# A fitted model's guesses for materials that may not exist (not simulated directly)

crystal, symmetry, functional, LSPR quality factor −ε′/ε″ (λ = 633 nm)
Na15Cr9Ag5Pb3, "Cm, No. 8", ML-r2SCAN, 0.2
Sr2Au3In4Bi, "P-4m2, No. 115", ML-r2SCAN, 0.4
HfCuHg, "P-6, No. 174", ML-r2SCAN, 0.1
Y2RuAg, "Fm-3m, No. 225", ML-r2SCAN, 0.3
LaZn5Al7, Imm2, ML-r2SCAN, 1.1
CaMg6Cu2Ir2, "C2/m, No. 12", ML-r2SCAN, 0.6
Zr3ScRh2, "P-3m1, No. 164", ML-r2SCAN, 0.2
FeCo2Ir2, "I4/mmm, No. 139", ML-r2SCAN, 0.3
TiNi6Si, P4/mmm, ML-r2SCAN, 0.3
Sc4IrAgBe2, "R-3m, No. 166", ML-r2SCAN, 0.1
MgAg2In2, P-3m1, ML-r2SCAN, 0.1
MgAl2Nb3, "Fm-3m, No. 225", ML-r2SCAN, 0.1
BaRhGe2, "Cmcm, No. 63", ML-r2SCAN, 0.2
NbPd5Ge2, "P-1, No. 2", ML-r2SCAN, 0.1
TaMoTe4, P-6m2, ML-r2SCAN, 0.0
Ca2Pd3ZnGe4, "P-4m2, No. 115", ML-r2SCAN, 1.0
Cl2MgAu9Zn2, "C222, No. 21", ML-r2SCAN, 0.5
Sc2AlCr8Fe4, Cmcm, ML-r2SCAN, 0.0
MgPd2Zr2, "Pmmn, No. 59", ML-r2SCAN, 0.2
Sn3Se, "Pmm2, No. 25", ML-r²SCAN+rVV10, 0.3
Y2Mg3ScZn2Pt, "P3m1, No. 156", ML-r2SCAN, 0.4
Cr6ZnGa, "Pm-3, No. 200", ML-r2SCAN, 0.0
VIr3In2, "P4/mmm, No. 123", ML-r2SCAN, 0.1
Sr2Sn3, "P4/mbm, No. 127", ML-r²SCAN+rVV10, 0.1